compound; symmetry; theory; bulk modulus [GPa]
AlTiHf2N4; Cmc2_1, #36; ML-r2SCAN meta-GGA; 247